Estimated by a model fitted to DFT

estimated r2SCAN+rVV10 run on Zr2Se(100) with a Nb3Si2(100) overlayer finished: W_sep = 2.3 J/m^2
estimated r2SCAN+rVV10 run on ZnSe2(100) with an Au(100) overlayer (remark: this method failed a lab check: work of separation) finished: W_sep = 0.88 J/m^2
estimated r2SCAN+rVV10 run on TiS2(0001) with an AgCu2PS4(110) overlayer finished: W_sep = 0.3 J/m^2
estimated r2SCAN+rVV10 run on KO(010) with a CuCrO2(1-102) overlayer finished: W_sep = 0.52 J/m^2
estimated r2SCAN+rVV10 run on ZrS(001) with a Nb4N5(001) overlayer finished: W_sep = 1.58 J/m^2
estimated r2SCAN+rVV10 run on I4/mmm Gd2BiO2(103) on Pm-3m TmTl(100) finished: W_sep = 2.16 J/m^2
estimated r2SCAN+rVV10 run on Pm-3m TmMg(100) on R-3m Bi2Te2Se(0001) (remark: this method failed a lab check: work of separation) finished: W_sep = 2.21 J/m^2
estimated r2SCAN+rVV10 run on R3m NiS(11-20) on I41/amd Sn(100) finished: W_sep = 1.15 J/m^2
estimated r2SCAN+rVV10 run on LaP(100) with a HgCdO2(11-1) overlayer finished: W_sep = 1.25 J/m^2
estimated r2SCAN+rVV10 run on Cd(0001)/La-terminated La2SiO5(010) (X1 oxyorthosilicate type) (remark: this method failed a lab check: a work of adhesion's change between two substrates) finished: W_sep = 0.59 J/m^2
estimated r2SCAN+rVV10 run on TiH2(101) with a Ti2C(111) overlayer finished: W_sep = 3.93 J/m^2
estimated r2SCAN+rVV10 run on cubic CuI(100) with a Mg(0001) overlayer (remark: this method failed a lab check: work of separation) finished: W_sep = 0.51 J/m^2
estimated r2SCAN+rVV10 run on P-3m1 Ag2F(10-10) on Fm-3m SrO(100) (remark: this method failed a lab check: work of separation) finished: W_sep = 1.11 J/m^2
estimated r2SCAN+rVV10 run on SiC(110) (F-43m) with a KErTe2(0001) overlayer finished: W_sep = 0.41 J/m^2
estimated r2SCAN+rVV10 run on SrMg2Bi2(10-11) with a Pt2Ge3(100) overlayer (remark: this method failed a lab check: work of separation) finished: W_sep = 1.29 J/m^2
estimated r2SCAN+rVV10 run on MgGeN2(010) with an InF3(01-12) overlayer finished: W_sep = 2.03 J/m^2
estimated r2SCAN+rVV10 run on SiO2(001) (I-42d) with a V(110) overlayer (remark: this method failed a lab check: work of separation) finished: W_sep = 3.06 J/m^2
estimated r2SCAN+rVV10 run on K2HgO2(001) with a Ge(100) overlayer finished: W_sep = 0.71 J/m^2
estimated r2SCAN+rVV10 run on Fm-3m Co(110) on Fm-3m Au(100) finished: W_sep = 3.27 J/m^2
estimated r2SCAN+rVV10 run on Cu3TaTe4(110) with a Ca3BiN(110) overlayer finished: W_sep = 0.91 J/m^2
estimated r2SCAN+rVV10 run on Zr3O(0001) with a tetragonal YSi2(103) overlayer finished: W_sep = 3.21 J/m^2
estimated r2SCAN+rVV10 run on Fd-3m ZnRh2O4(100) on Pa-3 RuSe2(100) finished: W_sep = 1.93 J/m^2
estimated r2SCAN+rVV10 run on Be(0001) with a NbTe4(110) overlayer finished: W_sep = 0.53 J/m^2
estimated r2SCAN+rVV10 run on RbPrSe2(10-11) with a ThP(100) overlayer (remark: this method failed a lab check: work of separation) finished: W_sep = 0.5 J/m^2
estimated r2SCAN+rVV10 run on BaSnO3(100) with a Cu2CdSiTe4(001) overlayer finished: W_sep = 0.87 J/m^2
estimated r2SCAN+rVV10 run on Ni3S2(01-12) with a Ni3Ge(110) overlayer finished: W_sep = 3.36 J/m^2
estimated r2SCAN+rVV10 run on AgCl(100) with a GdScO3(100) overlayer finished: W_sep = 0.99 J/m^2
estimated r2SCAN+rVV10 run on CoPt(101) with a LaRh2(100) overlayer finished: W_sep = 3.22 J/m^2
estimated r2SCAN+rVV10 run on MoN(11-20) with an YSi(010) overlayer finished: W_sep = 2.68 J/m^2
estimated r2SCAN+rVV10 run on Ca4Bi2O(001) with a BAs(100) overlayer finished: W_sep = 1.05 J/m^2
estimated r2SCAN+rVV10 run on LiPd(0001) with a Zr5Ge3(10-10) overlayer finished: W_sep = 3.81 J/m^2
estimated r2SCAN+rVV10 run on KErTe2(10-14) with a Ca2Si(100) overlayer finished: W_sep = 0.87 J/m^2